Values estimated by a neural network for real and hypothetical materials (not first-principles results):

Formula  Symmetry  Theory  me* [mₑ]
Rb3Y2LaO6  C2/m  ML-r2SCAN  0.7
Cs2TlNbS4  C2/m  ML-r²SCAN+rVV10  2.2
Na2TiVO6 (sodium titanium vanadium oxide)  Pnnm, no. 58  ML-r²SCAN+U  5
TlCu2F5 (thallium copper fluoride)  Pnma, no. 62  ML-r2SCAN  7
CaBi2O5 (calcium bismuth oxide)  Pbca, no. 61  ML-r²SCAN+rVV10  0.6
RbUO4 (rubidium uranium oxide)  I41/a, no. 88  ML-r2SCAN  18
HoS2H2I  P21/m, no. 11  ML-r²SCAN+rVV10  0.9
MgCd2As2 (magnesium cadmium arsenide)  I41/acd, no. 142  ML-r²SCAN+rVV10  0.10
Hg4SiTe6  P3112  ML-r²SCAN+rVV10  0.17
BaSr2V2O8 (barium strontium vanadium oxide)  R-3, no. 148  ML-r²SCAN+U  5
GaCrS3 (gallium chromium sulfide)  Cmc21, no. 36  ML-r²SCAN+rVV10  2.2
Cs2InMnF6 (cesium indium manganese fluoride)  I4/mmm, no. 139  ML-r²SCAN+U  1.5
ordered BeTe0.5Se0.5  P3m1, no. 156  ML-r²SCAN+rVV10  0.4
Y2MoO10S2  P-1, no. 2  ML-r2SCAN  9
C6H2CaO4S  Fmm2, no. 42  ML-r²SCAN+rVV10  3
Cs3AgCr2O8  P-3m1  ML-r2SCAN  9
C9H10BrCuO5S  P-1, no. 2  ML-r²SCAN+rVV10  8
Au6Pb3La2SO20  C2, no. 5  ML-r2SCAN  2.2
C10H2Ag4O8  P21/c, no. 14  ML-r²SCAN+rVV10  3
Ga4AgP3Se2  I-4m2, no. 119  ML-r²SCAN+rVV10  0.16
PtZrSi2Se6  P-31c, no. 163  ML-r²SCAN+rVV10, without spin-orbit coupling, over all directions  0.9
Fr4TlF5 (francium thallium fluoride)  R-3c, no. 167  ML-r²SCAN+rVV10  0.8
H32C25N4O5  P21, no. 4  ML-r²SCAN+rVV10  13
PtZrO4 (platinum zirconium oxide)  I41md, no. 109  ML-r2SCAN  0.9
InRb2HCl6  Cm, no. 8  ML-r²SCAN+rVV10  0.7
K2OsCdH6 (potassium osmium cadmium hydride)  P-3m1, no. 164  ML-r2SCAN  0.8
C15H14N3O2Pd  P-1, no. 2  ML-r²SCAN+rVV10  8
C16H15FN2Ti  C2/c  ML-r²SCAN+rVV10  11
Nd3RuO7  Amm2  ML-r2SCAN  2.4
Sr4KB3N6  Im-3m, no. 229  ML-r2SCAN  0.4
Tl4Si2S5  P-1, no. 2  ML-r2SCAN  0.6
LiMnAlO4 (lithium manganese aluminum oxide)  Imma, no. 74  ML-r²SCAN+U+rVV10  1.8